Estimates for ideal, clean interfaces

When the I4/mcm Co2B(110)/I4/mcm Hf2Si(211) interface is calculated with ML-estimated r2SCAN+rVV10, the ideal work of separation (W_sep) is 4.76 J m⁻².

We ran ML-estimated r2SCAN+rVV10 on Pm-3m Sr3BiN(110) on R-3m RbPrSe2(10-14) and found that its ideal work of separation (W_sep) is 0.68 J m⁻².

When Os(0001) on WO3(010) (monoclinic tungsten trioxide structure) is calculated with ML-estimated r2SCAN+rVV10 (remark: this method failed a lab check: a work of adhesion's change between two substrates), the separation work is 0.87 J m⁻².

We ran ML-estimated r2SCAN+rVV10 on the P63/mmc Pt2Si3(10-10)/Fm-3m Co2FeAl(110) interface and found that its ideal work of separation (W_sep) is 3.25 J m⁻².